Machine-learning estimates (not simulated directly)

Calculations on Al in the Mo matrix (T = 550 K) with ML-r²SCAN yield a free energy of solute segregation to grain boundaries of -0.24 eV.
Calculations on an O-for-Sb substitution in cubic ordered InSb$_{0.25}$P$_{0.75}$ (space group P-43m) (defect formation energy minimized over growth conditions) with ML-r²SCAN+rVV10 with HSE06 band edges (remark: further charges may be stable) yield a midgap formation energy of 1.42 eV.
Calculations on C11H19NO (space group P21) with ML-r²SCAN+rVV10 yield a rigidity modulus of 5.4 GPa.
Calculations on Mg4PtBi (space group C2/c) with ML-PBEsol+SOC yield an electrical resistivity at 300 K of 43.6 μΩ-cm.
With ML-r²SCAN, we obtain for the ZnO(000-1)–Ni$_3$B interface an areal energy density of the interface of 1.73 J/m^2.
With ML-r²SCAN with HSE06's shift, we obtain for melt-quenched amorphous In$_3$Te$_5$Se$_2$ (remark: a learned potential made the glass; this method failed a lab check) an estimated Tauc gap energy E$_T$ of 0.90 eV.
With ML-r²SCAN, we obtain for hexagonal Ca$_{15}$Ge$_4$N$_4$ (space group P6$_3$/mmc) (temperature: 300) a lattice contribution to the thermal conductivity at 300 K (directional average, single isotope per element, r2SCAN + BTE) of 1.66 W m-1 K-1.
With ML-r²SCAN, we obtain for hexagonal Zn$_7$Ca$_3$Ba$_2$ (space group P-62m) an estimated electronic band gap of 0.00 eV.